Formula & Space group & System & Method & Result \\
\hline
Nd4InSb & P4/mcc & - & ML-r2SCAN & resistivity times mean free path 31.0 ×10⁻¹⁶ Ω m² \\
CsRb2LaF6 & C2/m & - & ML-r2SCAN with spin–orbit coupling & conduction spin splitting 0.0 meV \\
KNaOsI6 & P312 & - & ML-r2SCAN+rVV10 & distance to the next valence band of its spin 0.186 eV \\
Cu2InBTe4 & I-4 & - & ML-HSE06 & predicted band gap with spin-orbit coupling 1.42 eV \\
Sc2Mn5As2C2 & Amm2 & - & ML-r2SCAN+rVV10 & lead of parallel spins over the best other order -86 meV per magnetic atom \\
BaCuGa2Si & Imm2 & - & ML-r2SCAN & volume 20.6 Å³/atom \\
WRuSi & Pnma & - & ML-r2SCAN & states at Fermi level 0.409 per eV per atom \\
LaCuOS(102) covered by Ta2C(01-11) & - & - & ML-r2SCAN+rVV10 & interface dipole 1.39 eV \\
SrSb5 & P6/mmm & - & ML-r2SCAN & states at the Fermi level 0.457 per eV per atom \\
WSeO6 & R3m & - & ML-HSE06 & reflectance below the gap 0.122 \\
Y4Sb4Te3Au6 & P-31m & - & ML-r2SCAN & density 9.08 g/cm³ \\
Cu2InAsSe2S2 & C2 & - & ML-r2SCAN & widest phonon gap 30 cm-1 \\
PdAs & Pnma & - & ML-r2SCAN & vibrational free energy (50 K) 25.1 meV/atom \\
Hf5Fe4Be & C2/c & - & ML-r2SCAN & universal anisotropy index 0.285 \\
Al16SnMoOs2W2 & C2/m & - & ML-r2SCAN & absorption of a small sphere in water (400 to 700 nm) 6.67 μm²/μm³ \\
SiTe2Se8 & C2/c & - & ML-r2SCAN & cohesive energy 2.73 eV/atom \\
Ag2ZnSiS4(010) covered by PbZrO3(001) & - & - & ML-r2SCAN+rVV10 & shortest distance across 1.94 Å \\
ZnMnIn4S8 & P-1 & - & ML-r2SCAN+rVV10 & volume 22.9 Å³/atom \\
BaLaScZrO6 & P21/m & at 300 K & ML-r2SCAN & lattice thermal diffusivity 1.05 mm²/s \\
MgZn2Cl6 & C2/c & - & ML-r2SCAN+rVV10 & vibrational free energy (1000 K) -401 meV/atom \\
scandium oxysulfide & P2 & at a temperature of 300 K & ML-r2SCAN & tunnelling percent of conductivity 2.8 \\
α-NaFeO2-type KCeS2 & - & - & ML-r2SCAN+rVV10 & predicted least direct gap 0.77 eV \\
W9Rh7 & Pm-3m & - & ML-r2SCAN & elastic constant (C12) 208 GPa \\
Rb6U2TePt6S14 & I4mm & - & ML-r2SCAN+rVV10 and PBEsol+U & ionic permittivity 4.04 \\